Approximate values: calculated results with some random noise added.

Approximate r²SCAN+rVV10 with HSE06 band edges | an I4/mmm KAgO(110)/P4₂/mnm TiO₂(101) junction | E_c(KAgO) - E_c(TiO₂) | about -1.06 eV
The approximate r²SCAN+rVV10 with HSE06 band edges value of the E_c(TiO₂) - E_c(SrNb₂O₆) for a P4₂/mnm TiO₂(101)/P2₁/c SrNb₂O₆(101) junction is about 0.3 eV.
In the case of a P4mm BaTiO₃(110)/Pca2₁ HfO₂(110) junction, the E_c(BaTiO₃) - E_c(HfO₂) from approximate r²SCAN+rVV10 with HSE06 band edges is about -2.63 eV.
The table lists the approximate r²SCAN+rVV10 with HSE06 band edges E_c(La₂Sn₂O₇) - E_c(GaN) for a Fd3̄m La₂Sn₂O₇(100)/P6₃mc GaN(112̄0) junction as about 0.4 eV.
We consider a Pmc2₁ ScAlN₂(110) [wurtzite (10-10)]/Fd3̄m Ge(110) junction, for which the approximate r²SCAN+rVV10 with HSE06 band edges E_c(ScAlN₂) - E_c(Ge) is 1.4 eV.
The approximate r²SCAN+rVV10 with HSE06 band edges value of the E_c(BaSe) - E_c(TeO₂) for a Fm3̄m BaSe(100)/P4₁2₁2 TeO₂(101) junction is about 0.0 eV.
For a F4̄3m ScPdSb(100)/Pa3̄ MgSe₂(100) junction, the approximate r²SCAN+rVV10 with HSE06 band edges E_c(ScPdSb) - E_c(MgSe₂) is about -0.60 eV.
Approximate r²SCAN+rVV10 with HSE06 band edges puts the E_c(MgS) - E_c(HfO₂) for Fm-3m MgS(100) on Fm-3m HfO2(111) at about 0.25 eV.
With the approximate r²SCAN+rVV10 with HSE06 band edges functional, the E_c(SnO) - E_c(Ag₂O₃) for a P4/nmm SnO(001)/Fdd2 Ag₂O₃(010) junction works out to about -0.26 eV.
Our approximate r²SCAN+rVV10 with HSE06 band edges estimate of the E_c(GeSe) - E_c(BaO) for a Pnma GeSe(100)/Fm3̄m BaO(100) junction is about -1.23 eV.
The table lists the approximate r²SCAN+rVV10 with HSE06 band edges E_c(ScAlO₃) - E_c(CuI) for a Pnma ScAlO₃(001)/F4̄3m CuI(110) junction as about 1.48 eV.
[approximate r²SCAN+rVV10 with HSE06 band edges] The E_c(CdSnAs₂) - E_c(WSe₂) for I-42d CdSnAs2(110) on P63/mmc WSe2(0001) is -0.77 eV.
Q: What is the approximate r²SCAN+rVV10 with HSE06 band edges E_c(Ca₂ZnN₂) - E_c(LaBO₃) for an I4/mmm Ca₂ZnN₂(001)/Pnma LaBO₃(101) junction? A: -2.14 eV.
For the E_c(KLaO₂) - E_c(HfO₂) of a R3̄m KLaO₂(0001)/P4₂/nmc HfO₂(101) junction, approximate r²SCAN+rVV10 with HSE06 band edges yields about 4.40 eV.
Approximate r²SCAN+rVV10 with HSE06 band edges E_c(MgBr₂) - E_c(BaTiO₃) for a P3̄m1 MgBr₂(0001)/Amm2 BaTiO₃(100) junction: 1.35 eV.
At the approximate r²SCAN+rVV10 with HSE06 band edges level, the E_c(RaF₂) - E_c(BeSe) for a Fm3̄m RaF₂(110)/F4̄3m BeSe(110) junction is 3.3 eV.
Here the E_c(K₂S₃) - E_c(Au₂O₃) for a Cmc2₁ K₂S₃(110)/Fdd2 Au₂O₃(100) junction is given by approximate r²SCAN+rVV10 with HSE06 band edges as -0.07 eV.
Based on approximate r²SCAN+rVV10 with HSE06 band edges, the E_c(BaSnF₆) - E_c(CdS) for a R3̄ BaSnF₆(011̄2)/F4̄3m CdS(110) junction is estimated at 1.79 eV.
